Estimated by a model fitted to DFT

Compound & Method & Ideal work of separation [J/m²] \\
\hline
Fm-3m DyH2(111) on Fd-3m SrPd2(111) & surrogate r2SCAN+rVV10 & 1.6 \\